Rough figures, taken from calculations and perturbed at random

diamond cubic Si (Fd-3m), Al-on-Si substitution as a nearest neighbour of C substituting for Si
functional: approximate HSE06
binding energy (Fermi level at the conduction band's bottom): 0.79 eV

wurtzite GaN, first-neighbour pair formed by one As atom in place of a host N atom and Al substituting for Ga
functional: approximate HSE06
binding energy (positive if they attract) (Al_Ga(0) + As_N(0) → Al_Ga–As_N(0)): -0.26 eV

monoclinic HfO2, nearest-neighbor pair of a C_O substitution and C replacing an O atom
functional: approximate HSE06
remark: C_O–C_O(+4) has rearranged away from the named sites; a level of C_O–C_O may be missing
depth of the +4/+2 level below the CBM: 3.71 eV

alpha-quartz SiO2 (P3221), Al on Si's site next to S on O's site
functional: approximate HSE06
stabilization energy of the pair in Al_Si(-1) + S_O(0) → Al_Si–S_O(-1): 0.34 eV

β-Ga2O3, C_O-Ge_Ga complex
functional: approximate HSE06
remark: the host may rearrange around C_O–Ge_Ga(+7); C_O–Ge_Ga(+7) may not be converged; C_O(+5) may not be converged
fixed-charge binding energy (q = +7): -0.31 eV

Cu2O (Pn-3m), Cl_O substitution paired with substitutional nitrogen on the oxygen sublattice
functional: approximate HSE06
remark: Cl_O–N_O can rearrange into a lower defect
+1/0 transition level relative to the CBM (downward): 1.64 eV

Y3Al5O12 (Ia-3d), Ag_i [+1], garnet
functional: approximate HSE06
diffusion barrier (in all three dimensions): 0.98 eV

HfZrO4 (Pc), Sr on Hf's site next to Ti on Hf's site, an ordered alloy
functional: approximate HSE06
remark: the host may rearrange around Sr_Hf–Ti_Hf(0)
transition level above valence band (0/-2): 1.37 eV

SiC (P63mc), Na_i(+1), 4H
functional: approximate HSE06
migration barrier (within the (0 0 1) plane): 2.64 eV

wurtzite BeO, +1 state of Co interstitial, unpaired electrons: 2
functional: approximate HSE06
migration barrier (within the (0 0 1) plane): 0.8 eV

MgO, -1 state of Cl interstitial, rock-salt
functional: approximate r2SCAN
energy barrier for diffusion (excluding formation) (in all three dimensions): 0.74 eV

zinc-blende GaSb, H_i-H_i pair
functional: approximate HSE06
binding energy with the Fermi level at mid-gap: 1.36 eV

zinc-blende GaAs, single Si atom replacing Ga with a single As vacancy as its nearest neighbour
functional: approximate HSE06
remark: Si_Ga–v_As(-1) can rearrange into a lower defect; Si_Ga–v_As can rearrange into a lower defect
ε(0/-1) above the valence band maximum: 2.02 eV

ZnSe (F-43m), interstitial indium diffusion, zinc-blende, charge +1
functional: approximate r2SCAN
activation energy for migration (in all three dimensions): 0.5 eV

bulk hexagonal BN, Al on B's site
functional: approximate HSE06
remark: some electrons of Al_B(-2) may be the host's own
ε(0/-2) referenced to the valence band edge: 4.63 eV

C (Fd-3m), vacant C site and Mg on the C sublattice side by side
functional: approximate HSE06
pair binding energy at total charge -2: 7.72 eV